Surrogate-model predictions for known or invented materials (not first-principles results).

Within ML-r2SCAN+rVV10, melt-quenched amorphous tellurium scandium zirconium oxide (Te$_{0.58}$Sc$_{0.34}$Zr$_{0.08}$O$_{1.83}$) (remark: a learned potential made the glass) is found to have a ΔE$_{form}$ of -2.11 eV/atom.

melt-quenched amorphous calcium strontium silicon oxide (Ca$_{0.42}$Sr$_{0.29}$Si$_{0.29}$O$_{1.29}$) was studied in ML-r2SCAN+rVV10 (remark: a learned potential made the glass), where its ΔE$_{form}$ equals -3.23 eV/atom.

amorphous Si51Sc37Ta12 oxide was studied in ML-r2SCAN+rVV10 (remark: a learned potential made the glass), where its ΔE$_{form}$ equals -3.24 eV/atom.

melt-quenched amorphous ITZO (In:Sn:Zn = 76:22:2) was studied in ML-r2SCAN+rVV10 (remark: a learned potential made the glass), where its ΔE$_{form}$ equals -1.77 eV/atom.

amorphous Zn79W12Sb9 oxide was studied in ML-r2SCAN+rVV10 (remark: a learned potential made the glass), where its ΔE$_{form}$ equals -1.71 eV/atom.

amorphous Co87B13 oxide was studied in ML-r2SCAN+rVV10 (remark: a learned potential made the glass), where its ΔE$_{form}$ equals -1.66 eV/atom.

Within ML-r²SCAN, a-Cu-Al (48 at.% Al, balance Cu) (remark: a learned potential made the glass) is found to have a ΔE$_{form}$ of -0.14 eV/atom.

melt-quenched amorphous S-Te-Si (38 at.% Te and 14 at.% Si, balance S) was studied in ML-r2SCAN+rVV10 (remark: a learned potential made the glass), where its ΔE$_{form}$ equals -0.20 eV/atom.